These calculated values have been blurred a little, so none is exact

According to approximate HSE06 hybrid DFT, the Na(Zn)–In(Zn) complex in wurtzite zinc monoxide in P63mc, hexagonal (remark: a level of Na_Zn may be missing) has a binding energy (positive if bound) for Fermi level at the valence band maximum of 0.2 eV.
At the approximate HSE06 hybrid DFT level, the Vac(Sr)–Vac(Sr) complex in antiferrodistortive strontium titanium trioxide (remark: sensitive to the host's soft mode; the perfect host can distort, which the reference lacks; the host may rearrange around v_Sr–v_Sr(-1); the host may rearrange around v_Sr(0)) shows a binding energy (positive if bound) for (Vac(Sr)–Vac(Sr))′ formed from Vac(Sr)′ + Vac(Sr)^× of 0.9 eV.
According to approximate HSE06 hybrid DFT, Sb on Ge's site next to interstitial H in rutile GeO2 in P42/mnm has a binding energy (positive if bound) for neutral pair from neutral constituents of -1.28 eV.
At the approximate HSE06 hybrid DFT level, the Zr(In)–Mg(In) complex in bixbyite diindium trioxide shows a binding energy (positive if bound) for (Mg(In)–Zr(In))^• formed from Mg(In)^× + Zr(In)^• of -0.09 eV.
At the approximate HSE06 hybrid DFT level, the O(i)–F(i) complex in zinc-blende SiGe in F-43m, cubic (chemically ordered alloy) (remark: F_i(+1) can rearrange into a lower defect; F_i can rearrange into a lower defect) shows a binding energy (positive if bound) for Fermi level at the valence band maximum of 0.81 eV.
At the approximate HSE06 hybrid DFT level, the Vac(As)–Zn(Ga) complex in cubic gallium monoarsenide (remark: the host may rearrange around Zn_Ga–v_As(-2); v_As can rearrange into a lower defect) shows a binding energy (positive if bound) for (Zn(Ga)–Vac(As))′′ formed from Zn(Ga)′ + Vac(As)′ of 0.08 eV.
At the approximate HSE06 hybrid DFT level, the Vac(O)–Al(Hf) complex in baddeleyite-type hafnium(IV) oxide shows a binding energy (positive if bound) for (Al(Hf)–Vac(O))^•• formed from Al(Hf)^× + Vac(O)^•• of 0.71 eV.
According to approximate HSE06 hybrid DFT, the Vac(Cu)–N(O) complex in cuprite (red copper oxide) has a binding energy (positive if bound) for (N(O)–Vac(Cu))′ formed from N(O)^× + Vac(Cu)′ of -0.27 eV.
At the approximate HSE06 hybrid DFT level, the C(Al)–C(Al) complex in α-aluminum(III) oxide (remark: C_Al–C_Al(-4) may not be converged; the host may rearrange around C_Al(-3)) shows a binding energy (positive if bound) for (C(Al)–C(Al))′′′′ formed from C(Al)′′′ + C(Al)′ of 4.86 eV.
At the approximate HSE06 hybrid DFT level, the Zr(Si)–C(Si) complex in α-quartz silicon(IV) oxide in P3221, trigonal shows a binding energy (positive if bound) for (C(Si)–Zr(Si))^• formed from C(Si)^• + Zr(Si)^× of 0.94 eV.
At the approximate HSE06 hybrid DFT level, the Vac(O)–Vac(O) complex in orthorhombic Si2N2O (disilicon dinitride oxide) in Cmc21, orthorhombic shows a binding energy (positive if bound) for (Vac(O)–Vac(O))^•• formed from Vac(O)^× + Vac(O)^•• of -0.03 eV.
According to approximate HSE06 hybrid DFT, the Re(Mo)–N(S) complex in molybdenite (moly disulfide) in P63/mmc, hexagonal (remark: the donor level of Re_Mo is probably too deep) has a binding energy (positive if bound) for Fermi level at the conduction band minimum of 0.38 eV.
According to approximate HSE06 hybrid DFT, the Si(Ga)–O(N) complex in hexagonal gallium mononitride has a binding energy (positive if bound) for neutral pair from neutral constituents of -0.44 eV.
At the approximate HSE06 hybrid DFT level, the Li(Al)–Ge(Al) complex in wurtzite aluminium nitride in P63mc, hexagonal shows a binding energy (positive if bound) for Fermi level in the middle of the gap of 1.44 eV.
According to approximate HSE06 hybrid DFT, Mg on Zn's site next to Sn on Ga's site in InGaZnO4 in P2/m (an ordered alloy) has a binding energy (positive if bound) for Fermi level at the valence band maximum of 0.01 eV.
At the approximate HSE06 hybrid DFT level, the Te(As)–Sn(In) complex in CuAu-I ordered GaInAs2 in P-4m2, tetragonal (chemically ordered alloy) shows a binding energy (positive if bound) for neutral pair from neutral constituents of -0.24 eV.
According to approximate HSE06 hybrid DFT, Al on Si's site next to Ti on Hf's site in HfSiO4 in I41/amd has a binding energy (positive if bound) for Fermi level in the middle of the gap of -0.06 eV.
At the approximate HSE06 hybrid DFT level, Be on Si's site next to interstitial O in 4H-SiC in P63mc (remark: Be_Si–O_i can rearrange into a lower defect) shows a binding energy (positive if bound) for (Be(Si)–O(i))′ formed from Be(Si)′ + O(i)^× of 1.48 eV.
According to approximate HSE06 hybrid DFT, the Zn(Sn)–Nb(Sn) complex in rutile tin(IV) oxide has a binding energy (positive if bound) for neutral pair from neutral constituents of 2.97 eV.
According to approximate HSE06 hybrid DFT, the H(i)–Al(Ti) complex in rutile titanium(IV) oxide (remark: sensitive to the host's soft mode) has a binding energy (positive if bound) for neutral pair from neutral constituents of 2.92 eV.
At the approximate HSE06 hybrid DFT level, Li on Ga's site next to Sn on Ga's site in β-Ga2O3 in C2/m shows a binding energy (positive if bound) for (Li(Ga)–Sn(Ga))^•• formed from Li(Ga)^• + Sn(Ga)^• of -0.16 eV.
According to approximate HSE06 hybrid DFT, the Li(Mg)–Ga(Mg) complex in cubic MgO (magnesium monoxide) in Fm-3m, cubic has a binding energy (positive if bound) for (Ga(Mg)–Li(Mg))′′ formed from Ga(Mg)′ + Li(Mg)′ of -0.57 eV.
At the approximate HSE06 hybrid DFT level, the Mg(B)–C(B) complex in cubic boron nitride shows a binding energy (positive if bound) for (C(B)–Mg(B))^× formed from C(B)^• + Mg(B)′ of 0.68 eV.
At the approximate HSE06 hybrid DFT level, In on Si's site next to interstitial C in diamond cubic Si in Fd-3m shows a binding energy (positive if bound) for Fermi level at the conduction band minimum of 0.41 eV.